Wherever a method is named below, the value is a machine-learned estimate of what it would give, not a calculation or measurement. Some random noise has been added.

The pair binding energy obtained with ML-estimated HSE06 for the Cl interstitial immediately neighbouring Se occupying one O site in TiO2 (P42/mnm) (remark: all defects neutral) is about 1.60 eV.
Within ML-estimated HSE06, the pair stabilization energy (energy saved by combining two neutral defects into a neutral complex) for Cl substituting for S adjacent to an added vanadium atom on top of the layer in monolayer WS2 comes to 2.9 eV.
This section concerns the first-neighbour pair formed by Co occupying one Si site and Au at an interstitial site in SiGe, ordered as zinc blende (the real alloy is random), whose defect binding energy (pair and separate parts all uncharged, positive means bound) in ML-estimated HSE06 is 2.2 eV.
ML-estimated HSE06 puts the neutral complex binding energy for silicon containing the Nb_i defect and a single Mn interstitial as nearest neighbours at 1.1 eV.
Method: ML-estimated r2SCAN; property: segregation energy; structure: the ScGa2 (relaxed from COD 1523235)/Si(001) interface with substitutional Mg on the Si site (remark: an idealized interface); value: -2.82 eV.
Property: pair dissociation energy (energy needed to split the neutral pair into isolated neutral defects); system: interstitial Na in the first coordination shell of Cr substituting for Si in SiGe (F-43m); ML-estimated HSE06 value: 1.6 eV.
Evaluating the separation energy per unit area (after relaxation, impurity kept on the side that minimizes the energy) for the Cr(110)-on-NiGe(011) (MnP structure) interface carrying B at an areal density of 8.4 nm^-2 (remark: this method has passed no lab check, and failed one on pairs that react) with ML-estimated r2SCAN+rVV10 gives 3.50 J/m².
What does ML-estimated r2SCAN give for the separation energy per unit area (after relaxation, impurity kept on the side that minimizes the energy) of TiN(001)/W5Si3-type Mo5Si3(101) with 6.7 atoms of S per square nanometre between film and substrate (remark: not checked against measurements)? 0.6 J/m².
The short answer is that the ML-estimated r2SCAN relaxed work of separation for the CuAu(101)-on-ZrO2(001) (tetragonal zirconia structure) interface carrying 10.1 F atoms per square nanometre (remark: not checked against measurements) is 1.31 J/m2.
With exchange and correlation described by ML-estimated HSE06, the binding energy (separated minus paired, all defects neutral) for monolayer WSe2 with a single F atom replacing Se sitting right next to a vacancy on the W sublattice is 2.1 eV.
The stepwise interstitial binding energy that ML-estimated HSE06 assigns to a complex of one vacancy and one S on adjoining lattice sites in Si (Fd-3m) with an extra Zr atom between lattice sites attached (remark: all defects neutral) is about 2.81 eV.
The value we adopt for the ML-estimated HSE06 neutral complex binding energy of the W interstitial and Ti at a site normally held by Sc on neighbouring sites in bixbyite Sc2O3 is 0.6 eV.
Our ML-estimated r2SCAN estimate of the interface segregation energy (lowest-energy interface site minus semiconductor bulk site) for an extra Sc atom between lattice sites at the Si(001) face beneath a layer of LaGe (remark: an idealized interface) is -1.6 eV.
ML-estimated HSE06 puts the neutral-pair binding energy (positive when the pair is more stable than its separate neutral parts) for Si (Fd-3m) containing Ca on the Si sublattice and an extra Zr atom between lattice sites as nearest neighbours at about 2.3 eV.
In this work, the segregation energy (final minus initial energy as the dopant leaves the semiconductor interior for the best interface site) for the Ru/Si(111) interface with the Te-on-Si substitution (remark: an idealized interface) at the ML-estimated r2SCAN level is -1.6 eV.
Property: neutral-pair binding energy; system: a complex of S at an interstitial site and C at a site normally held by Si at nearest-neighbour separation in SiGe, ordered as zinc blende (the real alloy is random); ML-estimated HSE06 value: about 0.8 eV.
